Output of a DFT surrogate for known or invented materials (not first-principles results).

[ML-HSE06 hybrid DFT] TlNpF5 in C2/c: predicted bandgap = 3.97 eV
[ML-HSE06 hybrid DFT] (11-2)-oriented CaTi(PO4)2 surface in C2/m, No. 12, from the bulk band edges: VBM depth below vacuum = 8.92 eV
[ML-r2SCAN+rVV10] P-3m1 BaMg2As2(0001) on P-4m2 AlInP2(100) [zincblende (110)] (remark: this method failed a lab check): ideal work of separation (W_sep) = 0.94 J m⁻²
[ML-r2SCAN meta-GGA] ScZrTiNi2Pd2As4 in Pm: bulk elastic modulus = 139 GPa
[ML-HSE06 with spin-orbit coupling] RbNaSnF6 in P312, No. 149: predicted bandgap = 8.04 eV
[ML-r2SCAN+rVV10] P-62m Pt2Ge(10-10) on P63/mmc NiAs(10-10) (remark: this method failed a lab check): ideal work of separation (W_sep) = 2.23 J m⁻²
[ML-HSE06+SOC] Hg0.125Zn0.875Se0.9375Te0.0625/Al0.9375Ga0.0625As0.9375Sb0.0625 interface on a (001) Si0.34375Ge0.65625 substrate (remark: this method failed a lab check): band offset CBM(Al0.9375Ga0.0625As0.9375Sb0.0625) − CBM(Hg0.125Zn0.875Se0.9375Te0.0625) = 0.35 eV
[ML-HSE06 hybrid DFT] Be4OF6 in P42/nmc: electronic part of the relative permittivity (εel) = 1.95
[ML-r2SCAN+rVV10 with HSE06 band edges] ordered GeTe0.4S1.6 in I-4, No. 82, Ge vacancy (VGe) (remark: further charges may be stable): acceptor ionization energy (0/-) = 1.65 eV
[ML-r2SCAN+rVV10 with HSE06 band edges] Pmn21 Cu2CdSiSe4(010) on P-3m1 BaMg2Sb2(10-11): band offset VBM(Cu2CdSiSe4) − VBM(BaMg2Sb2) = -1.18 eV
[ML-r2SCAN meta-GGA] La3Rh4Ge2 in C2/m, No. 12: formation energy per atom = -0.87 eV atom⁻¹
[ML-r2SCAN meta-GGA] (213)-oriented BaSrMnZn2As2O2 surface in I4mm, No. 107: workfunction = 2.81 eV
[ML-HSE06 hybrid DFT] Li2RaP2 in I4/mmm: predicted bandgap = 0.81 eV
[an ML model of a dielectric-dependent hybrid+SOC] KNbO3/BaZrO3 on AgNbO3(001) (remark: this method failed a lab check): band offset CBM(BaZrO3) − CBM(KNbO3) = 2.10 eV
[ML-r2SCAN+rVV10] Fm-3m LiCl(100) on C2/c Nb2O5(100) (remark: this method failed a lab check): ideal work of separation (W_sep) = 0.54 J m⁻²
[ML-r2SCAN+rVV10] (100)-oriented AsO2F surface in Pnma, No. 62: VBM depth below vacuum = 9.68 eV
[ML-r2SCAN+rVV10] bismuth oxide (11-1) [P2_1/c]/tungsten carbide (10-11) [P-6m2] stack, lattice match 3 (remark: this method failed a lab check): ideal work of separation (W_sep) = 2.59 J m⁻²
[ML-r2SCAN meta-GGA] Ag with Sb in solid solution (500 K): intergranular segregation free energy = -0.18 eV
[ML-r2SCAN+rVV10] K2BaCeO4 in I4/mmm: effective mass (holes) = 1.97 m0
[ML-r2SCAN meta-GGA] MgZrAg in P4/nmm, No. 129: bulk elastic modulus = 76 GPa
[ML-r2SCAN meta-GGA] Co with N in solid solution (900 K): intergranular segregation free energy = -0.58 eV
[ML-r2SCAN+D3] a-Si28C14Te52Se6 (at.%) (remark: a learned potential made the glass): energy of formation per atom = -0.12 eV atom⁻¹
[ML-r2SCAN meta-GGA] (010)-oriented Y2ScCrS6 surface in P2_1/c, No. 14: VBM depth below vacuum = 5.99 eV
[ML-r2SCAN meta-GGA] LiTe5As3 in I-4, No. 82, 300 K: isotope-pure lattice thermal conductivity (LTC) = 0.61 W/mK